ML estimates for real and hypothetical materials (not first-principles results):

Q: What does ML-DFT-HSE06 give for NiPdF6 (nickel palladium fluoride) (space group No. 19)?
A: The ion-clamped dielectric constant is 3.22.

Q: What does ML-DFT-r2SCAN give for Ta3CuTeAu3O16 (space group Imma)?
A: The shear modulus G is 92 GPa.

Task: estimate the ML-HSE06 + SOC result for the InAs1−xPx (x = 0.375)–zinc telluride heterointerface grown on MgS0.5Te0.5(110) (remark: this method failed a lab check).
Answer: valence band discontinuity ΔEv (positive if higher in InAs0.625P0.375) -0.02 eV

Q: What does ML-DFT-r2SCAN give for a ZnSO3(1 0 0) slab (space group No. 61) (from the bulk band edges)?
A: The ionization energy is 7.50 eV.

Task: estimate the ML-r²SCAN+rVV10 result for α-Th(111)/orthorhombic nickel germanide (101), coincidence cell 2 (remark: this method failed a lab check).
Answer: ideal work of separation (W_sep) 3.34 J m⁻²

Task: estimate the ML-r²SCAN+rVV10 with HSE06 band edges result for a film of platinum(111) on Ca-terminated calcium titanate (010) (orthorhombic perovskite structure).
Answer: Ec − EF at the interface 1.74 eV

Q: What does ML-G0W0 with spin-orbit coupling give for Ba3Cd2InSi2As7 (space group No. 123)?
A: The predicted bandgap energy is 0.86 eV.

Q: What does ML-HSE06 + SOC give for Zn0.875Cd0.125S/AlAs0.1875P0.8125 on ZnS0.3125Se0.6875(001) (remark: this method failed a lab check)?
A: The valence band discontinuity ΔEv (positive if higher in Zn0.875Cd0.125S) is -0.72 eV.

Q: What does ML-r²SCAN+rVV10 give for cubic iridium(111)/cubic gallium arsenide (110) (remark: this method failed a lab check)?
A: The ideal work of separation (W_sep) is 2.60 J m⁻².

Task: estimate the ML-DFT-r2SCAN result for a dilute Ti impurity in body-centered cubic W.
Answer: enthalpy of dissolution of the solute from its elemental form -0.75 eV

Task: estimate the ML-r²SCAN+rVV10 result for orthorhombic GaO2H(100)/tetragonal cadmium silicon arsenide (101) (remark: this method failed a lab check).
Answer: ideal work of separation (W_sep) 0.35 J m⁻²

Task: estimate the ML-DFT-r2SCAN result for the lead/AlGaN2(0001) metal-semiconductor junction.
Answer: energy per unit interface area 1.37 J m⁻²